Surrogate-model predictions for possibly hypothetical materials (not calculations).

With ML-r2SCAN+rVV10, we obtain for K₄I₃Br [No. 31] an electron effective mass of 0.4 m0.

With ML-r2SCAN+U, we obtain for VSn₂Ni₃O₉ [No. 12] an electron effective mass of 5 m0.

With ML-r2SCAN+rVV10, we obtain for CsKSiS3 [C2/m] an electron effective mass of 1.1 m0.

Calculations on K₃SbI₆ [No. 84] with ML-r2SCAN+rVV10 yield an electron effective mass of 0.8 m0.

With ML-r2SCAN, we obtain for Te₂SO₇ [No. 80] an electron effective mass of 1.4 m0.

Calculations on PtHfLi₂F₈ [No. 64] with ML-r2SCAN+rVV10 yield an electron effective mass of 8 m0.

Calculations on Zr₂N₂S [No. 194] with ML-r2SCAN yield an electron effective mass of 0.4 m0.

Calculations on Sr₄P₂O [No. 139] with ML-r2SCAN+rVV10, without spin-orbit coupling, over all directions yield an electron effective mass of 0.3 m0.